Surrogate-model predictions

crystal & space group & system & theory & migration barrier [eV] \\
\hline
3C-SiC & No. 216 & vanadium interstitial migration, q=+4 & ML-predicted r2SCAN meta-GGA & 2.95 \\